Surrogate-model predictions for real and hypothetical materials (not simulated directly)

[ML-DFT (r2SCAN)] Sc2Nb2CdPdF17 (#2) (remark: without LO-TO splitting): highest Γ-point phonon frequency = 659 cm^-1